Rough figures, taken from calculations and perturbed at random.

The energy change on segregation from the bulk that approximate r2SCAN (VASP, relaxed) assigns to P-doped a-Ti0.50(Si,Ge)0.50/Si0.5Ge0.5 contact sample 14 (dopant on Si site 1, plane 2, coordination: 2 Ge + 2 Si) is -0.4 eV.
Property: migration barrier ΔEm in all three dimensions (upper limit); system: Ge_{i} migration in beryllium oxide (P6_3mc, wurtzite, neutral charge state); approximate r²SCAN value: 0.92 eV.
Using approximate r²SCAN, we find that the metastable (-/0) CTL above the VBM for an O_{N}-O_{N} pair in β-silicon nitride is about 4.00 eV.
In the approximate HSE description of a Va_{Si}-Va_{O} pair in low quartz (silica) (remark: v_O–v_Si(-2) may not be converged), the (2-/-) CTL below the CBM is 3.7 eV.
The band offset VBM(MoSeS) − VBM(SnS2) for SnS2 on MoSeS (remark: this method failed a lab check: barrier for holes), according to approximate r2SCAN+rVV10 with HSE06 band edges, is 1.04 eV.
Within the approximate r2SCAN+rVV10 approximation, the work of separation without relaxation for ML PtS2 contacted by ZrSiTe takes the value about 0.30 J/m².
